## dolerophanite (Cu2O(SO4)), (11-2)-oriented surface, from the bulk band edges
ML-HSE06 results
ionization energy: 8.56 eV

## Ca2InGaF8 (100) surface (space group P2/m, monoclinic), from the bulk band edges
ML-r²SCAN results
ionization energy: 5.35 eV